crystal, theory, remark, electron tunneling barrier [eV]
a-Sn0.5Mg0.5O0.91N0.39–4H-SiC interface, ML-r2SCAN with hybrid band edges, a learned potential made the glass; this method failed a lab check, -1.6
amorphous Sn0.8Ga0.2O1.9 on monolayer MoSe2, ML-r2SCAN with hybrid band edges, a learned potential made the glass; this method failed a lab check, -1.7
a-Al0.8Si0.2O1.6–3C-SiC interface, ML-r2SCAN with hybrid band edges, a learned potential made the glass; this method failed a lab check, 2.6
a-Lu0.9Ti0.1O1.55–single-layer WS2 interface, ML-r2SCAN with hybrid band edges, a learned potential made the glass; this method failed a lab check, 2.7